Task: estimate the ML-HSE06+SOC result for Al0.875In0.125P/In0.375Ga0.625As0.3125P0.6875, pseudomorphic on Al0.125Ga0.875P(001) (remark: this method failed a lab check).
Answer: electron barrier from the first layer into the second 0.35 eV